Predictions of a model fitted to DFT for real and hypothetical materials (not calculations).

RbBa3Os2O9 in P63/mmc by ML-r2SCAN meta-GGA → plasma frequency 0.5 eV
rhombohedral Zr₂ScInPt₂Rh₂ in No. 166 by ML-r2SCAN meta-GGA → plasma frequency 4.0 eV
P5Pt6Ir in Cmmm by ML-r2SCAN meta-GGA → plasma frequency 4.4 eV
Sr4Sb3 in I-43d by ML-r2SCAN+rVV10 → plasma frequency 1.7 eV
hexagonal ScVPt in No. 189 by ML-r2SCAN meta-GGA → plasma frequency 2.0 eV
orthorhombic ZrRuSi in No. 38 by ML-r2SCAN meta-GGA → plasma frequency 2.9 eV
hexagonal LaMgCu in No. 190 by ML-r2SCAN meta-GGA → plasma frequency 2.9 eV
orthorhombic Nb₅Ru₆Cu in No. 71 by ML-r2SCAN meta-GGA → plasma energy in r2SCAN 2.9 eV
hexagonal SrRhZnSi₂ in No. 189 by ML-r2SCAN meta-GGA → plasma frequency 4.5 eV
orthorhombic V₁₂IrGa₃ in No. 47 by ML-r2SCAN meta-GGA → plasma frequency 2.2 eV
tetragonal Ag₂AuSnTe₄ in No. 121 by ML-r2SCAN+rVV10 → plasma frequency 2.7 eV
orthorhombic La₁₂Zn₅In in No. 71 by ML-r2SCAN meta-GGA → plasma frequency 1.7 eV